Output of a DFT surrogate (not first-principles results).

When AuRu₂Te₆ in #12 is calculated with ML-r²SCAN, the rms Fermi velocity is 3.41 ×10⁵ m/s.